Surrogate-model predictions

According to ML-predicted HSE06, one Na atom in place of a host Al atom as a nearest neighbour of F at a site normally held by O in α-Al2O3 has a binding energy (positive if they attract) (between neutral defects) of 8.13 eV.
According to surrogate HSE06, O at a site normally held by N and Mn at a site normally held by Si on neighbouring sites in β-Si3N4 (remark: shallow levels aren't counted) has a transition level above valence band (+1/0) of 1.11 eV.
According to estimated HSE06, one F atom in place of a host O atom and the Ga_Si substitutional defect side by side in HfSiO4 (space group I41/amd) has a binding energy (positive if they attract) (F_O(+1) + Ga_Si(-1) → F_O–Ga_Si(0)) of 1.12 eV.
At the ML-predicted r2SCAN level, the interstitial Mn atom [+3] in tetragonal ZrO2 shows an activation energy for migration of 1.93 eV.
At the estimated HSE06 level, an extra, interstitial F atom beside a vacant C site in zinc-blende SiC shows an association energy for v_C(+2) + F_i(-1) → v_C–F_i(+1) of 2.59 eV.
At the ML-HSE06 level, the Te_O-N_i complex in m-HfO2 shows a pair binding energy at total charge +5 of 0.16 eV.
At the ML-estimated HSE06 level, Br on O's site next to interstitial In in bixbyite In2O3 shows a binding energy (positive if they attract) (Fermi level at mid-gap) of -0.92 eV.
At the ML-HSE06 level, Be on La's site next to interstitial Cl in rhombohedral LaAlO3 (space group R-3c) shows a binding energy of the complex formed via Be_La(0) + Cl_i(+1) → Be_La–Cl_i(+1) of 1.86 eV.
According to ML-estimated HSE06, tellurium on the germanium site beside indium in place of one germanium atom in germanium has a binding energy (positive if they attract) (In_Ge(-1) + Te_Ge(+2) → In_Ge–Te_Ge(+1)) of 0.89 eV.
According to estimated HSE06, Al_i in charge state +1 in β-Ga2O3 has a kinetic barrier to long-range diffusion of 1.27 eV.
At the estimated HSE06 level, a complex of bromine at a carbon site and interstitial hydrogen in diamond (remark: shallow levels aren't counted) shows a ε(+1/0) referenced to the valence band edge of 3.26 eV.
At the estimated HSE06 level, the first-neighbour pair formed by an extra F atom between lattice sites and the O-on-As substitution in zinc-blende GaAs (space group F-43m) shows a binding energy (positive if they attract) (between neutral defects) of 2.27 eV.
At the ML-HSE06 level, diffusing Hf interstitials in charge state +1 in BAs (space group F-43m) (zinc-blende) shows a kinetic barrier to long-range diffusion of 2.82 eV.
According to ML-predicted HSE06, palladium on the silicon site next to the silicon vacancy in diamond cubic Si (space group Fd-3m) has an equilibrium binding energy at the valence band's top of 1.71 eV.
At the ML-HSE06 level, La on W's site next to Ti on W's site in 2H-WSe2 (remark: shallow levels aren't counted) shows a transition level above valence band (-2/-3) of 1.33 eV.
At the ML-HSE06 level, the 1NN complex of S on the O sublattice with an extra Hf atom between lattice sites in Hf0.5Zr0.5O2 in hafnia's polar orthorhombic form, with Hf and Zr in alternate (001) planes (remark: shallow levels aren't counted) shows a transition level above valence band (+8/+6) of 0.91 eV.
At the surrogate HSE06 level, the Si_Ge-Li_i pair in alpha-quartz GeO2 shows a neutral-state association energy of 0.06 eV.
According to ML-estimated HSE06, the Ca_Sc-F_i complex in bixbyite Sc2O3 has a binding energy of the 0 complex of 1.34 eV.
At the ML-estimated HSE06 level, substitutional molybdenum on the tungsten sublattice paired with a C_i interstitial in bulk 2H-WS2 shows a binding energy when E_F lies at mid-gap of 0.25 eV.
According to estimated r2SCAN, the Mn interstitial in the +4 charge state in bixbyite Y2O3 has a diffusion barrier of 1.74 eV.
At the ML-HSE06 level, the C_N-P_N complex in wurtzite AlN (space group P63mc) shows a binding energy with the Fermi level at mid-gap of 0.07 eV.
According to surrogate HSE06, Ge on La's site next to N on O's site in hexagonal La2O3 (space group P-3m1) has a binding energy (positive if they attract) (Ge_La(+1) + N_O(+2) → Ge_La–N_O(+3)) of 1.02 eV.
At the ML-estimated HSE06 level, the 0 state of the interstitial Cr atom in In0.5Ga0.5As, with In and Ga in alternate (001) planes (the real alloy is mostly random) shows a diffusion barrier of 0.39 eV.
At the estimated HSE06 level, Fe on Si's site next to Fe on Si's site in alpha-quartz SiO2 (space group P3221) shows an energy gain upon Fe_Si(0) + Fe_Si(0) → Fe_Si–Fe_Si(0) of 0.74 eV.